Machine-learning estimates, not calculations

Q: What does surrogate r2SCAN+rVV10 give for Ti2AlN(0001) on top of scandium dodecaboride (111)?
A: The ideal work of separation is 8.52 J/m².

Q: What does surrogate r2SCAN+rVV10 give for P42/mnm RuO2(110) on Pa-3 PdSb2(100)?
A: The ideal work of separation is 1.59 J/m².

Q: What does surrogate r2SCAN+rVV10 give for I4/mcm Ta2Ni(211) on Fm-3m Au(110)?
A: The ideal work of separation is 3.84 J/m².

Q: What does surrogate r2SCAN+rVV10 give for Sc3InN(111) on top of ZrRh3(111)?
A: The ideal work of separation is 4.16 J/m².